Values estimated by a neural network for materials that may not exist:

| crystal | space group | theory | remark | result |
|---|---|---|---|---|
| In0.6875Al0.3125As0.5625P0.4375–Al0.5Ga0.5As heterointerface (substrate: AlAs0.5625Sb0.4375(110)) | - | ML-HSE06 + SOC | this method failed a lab check | VBO (In0.6875Al0.3125As0.5625P0.4375 relative to Al0.5Ga0.5As) -0.18 eV |
| Ta0.73Ni0.27 amorphous alloy | - | ML-r2SCAN meta-GGA | a learned potential made the glass | density 15.16 g/cm^3 |
| Cs2Tl2Re4S5O5 | P-1 | ML-r2SCAN+rVV10 | - | bulk elastic modulus 24.2 GPa |
| β-In0.25Ga1.75O3–β-Al0.25In0.5Ga1.25O3 heterointerface (substrate: β-Al1.25In0.5Ga0.25O3(−201)) | - | an ML model of a dielectric-dependent hybrid + SOC | this method failed a lab check | VBO (β-In0.25Ga1.75O3 relative to β-Al0.25In0.5Ga1.25O3) -0.24 eV |